These calculated values have been blurred a little, so none is exact

compound	space group	system	method	remark	result
alpha-aluminium oxide	-	N atom occupying an O lattice site complexed with a Mg atom occupying an Al lattice site (N(O)–Mg(Al))	approximate HSE06	Mg_Al–N_O(-2) is lower with its parts further apart	binding energy (energy cost of separating the pair) for (Mg(Al)–N(O))^-2 formed from Mg(Al)^-1 + N(O)^-1 -0.9 eV
monoclinic HfO2	P21/c	S on O's site next to Sc on Hf's site	approximate HSE06	S_O–Sc_Hf(+5) may not be converged; a level of S_O–Sc_Hf may be missing	(+5/+3) defect level above the top of the valence band 0.85 eV